ML estimates for real and hypothetical materials:

Task: estimate the ML-r²SCAN shifted to the HSE06 gap result for triclinic C17H19IrOS (space group P-1).
Answer: ideal solar cell efficiency η (thickness L = 0.5 μm, direct absorption) 3.3 %

Q: What does ML-r²SCAN+rVV10 shifted to the HSE06 gap give for monoclinic Cs3La2BiSe6 (space group C2/m)?
A: The ideal solar cell efficiency η (thickness L = 0.5 μm, direct absorption) is 2.2 %.

Q: What does ML-r²SCAN+rVV10 shifted to the HSE06 gap give for orthorhombic BiSbTe3 (space group Pnma)?
A: The ideal solar cell efficiency η (thickness L = 0.5 μm, direct absorption) is 25.6 %.

Task: estimate the ML-r²SCAN+rVV10 shifted to the HSE06 gap result for Rb2CaSnCl6 (space group R3).
Answer: ideal solar cell efficiency η (thickness L = 0.5 μm, direct absorption) 0.0 %